Estimates for ideal, clean interfaces

Crystal; Functional; Remark; Result
TaN-terminated ε-Fe2N-structured ditantalum nitride (−12−11) with a CuZn(110) overlayer; estimated r2SCAN+rVV10; this method has passed no lab check, and failed one on pairs that react; interface separation energy 3.09 J/m^2
calcium pyrotantalate (110) [Fd-3m] on strontium stannate (001) [Pnma]; estimated r2SCAN+rVV10; -; work of separation per unit area 1.15 J/m^2
zirconium monotelluride (10-10) [P-6m2] on Cu6Sn5(001) [C2/c]; estimated r2SCAN+rVV10; -; work of separation per unit area 0.82 J/m^2
ruthenium diboride (110) [Pmmn] on PtSn(10-11) [P63/mmc]; estimated r2SCAN+rVV10; -; work of separation per unit area 2.67 J/m^2
CuRhO2(10-14) [R-3m] on lead chloride (100) [Pnma]; estimated r2SCAN+rVV10; -; work of separation per unit area 0.78 J/m^2
PaAs(100) [Fm-3m] on bismuth vanadate (010) [C2/c]; estimated r2SCAN+rVV10; this method failed a lab check: work of separation; work of separation per unit area 2.04 J/m^2
TmAu(111) [Pm-3m] on indium(110) [I4/mmm]; estimated r2SCAN+rVV10; -; work of separation per unit area 2.05 J/m^2
mercuric fluoride (110) [Fm-3m] on molybdenum disulfide (0001) [R3m]; estimated r2SCAN+rVV10; -; work of separation per unit area 0.36 J/m^2
platinum silicide (101) [Pnma] on V6Si5(011) [Ibam]; estimated r2SCAN+rVV10; -; work of separation per unit area 3.33 J/m^2
copper niobium selenide (110) [P-43m] on lead titanate (100) [Pm-3m]; estimated r2SCAN+rVV10; -; work of separation per unit area 0.62 J/m^2
Pnnm InS(010) on P63mc MgTe(10-10); estimated r2SCAN+rVV10; -; work of separation per unit area 0.64 J/m^2
Nb3Al2C(110) [P4132] on lithium selenide (110) [Fm-3m]; estimated r2SCAN+rVV10; this method failed a lab check: work of separation; work of separation per unit area 1.25 J/m^2